Machine-learning estimates for real and hypothetical materials (not simulated directly).

compound, theory, remark, W_sep [J m⁻²]
Pm3̄m RbCaF₃ (110)/F4̄3m AlP (110) stack, ML-r2SCAN+rVV10, this method failed a lab check, 1.3